Values estimated by a neural network for materials that may not exist.

Li₂AgAs [F4̄3m, #216]
functional: ML-HSE06
normal-incidence reflectivity from ε_∞: 0.331

CrGaO₃ [C2, #5]
functional: ML-r²SCAN+U
lowest energy among non-FM spin configurations, referenced to FM: -7 meV per magnetic atom

Al₂PdP [P2/c, #13]
functional: ML-r²SCAN
ε_2 at 1 eV excluding the intraband (Drude) term: 16.6

ZrMoGe [I4/mmm, #139]
functional: ML-r²SCAN
zero-point vibrational energy: 34.2 meV per atom

CrGe [Cmcm, #63]
functional: ML-r²SCAN
atomization energy per atom: 3.64 eV/atom

Hf₂Zr₂Pr₃O [R3̄m, #166]
functional: ML-r²SCAN
bulk modulus B: 72 GPa

PdPt₉Rh [P2/c, #13]
functional: ML-r²SCAN
atomization energy per atom: 5.52 eV/atom

Ge₆H₈CuN₁₀O₂ [P2₁/c, #14]
functional: ML-r²SCAN+rVV10 shifted to the HSE06 gap
zero-frequency electronic refractive index: 1.83

Ni₃Sb₄S₆F₆(100) surface [I4̄3m, #217]
functional: ML-r²SCAN+U
E − E_VBM of occupied surface states: 0.212 eV

In₄Si₆Ni₅Te₃O₂₈ [P1̄, #2]
functional: ML-r²SCAN+U shifted to the HSE06 gap
refractive index n (λ = 589 nm): 1.93

Cu₄NiO₅ [I4/m, #87]
functional: ML-r²SCAN+rVV10
lowest energy among non-FM spin configurations, referenced to FM: -80 meV per magnetic atom

Zr11VO24 [Pmm2]
functional: ML-r²SCAN+U
transverse wave speed c_T: 2.99 km s⁻¹

Sr₂Al₂Cd [P6̄2m, #189]
functional: ML-r²SCAN
ε_2 at 0.5 eV excluding the intraband (Drude) term: 46

Ca₃ScRhO₆ [R3̄c, #167], T = 300 K
functional: ML-r²SCAN
lattice thermal diffusivity: 1.91 mm²/s

NaYbS₂ [R3̄m, #166]
functional: ML-r²SCAN shifted to the HSE06 gap
estimated absorption onset relative to the band gap: 0.181 eV

Ti2Ag3La2 [C2/m]
functional: ML-r²SCAN
lowest plasmon frequency: 11.2 eV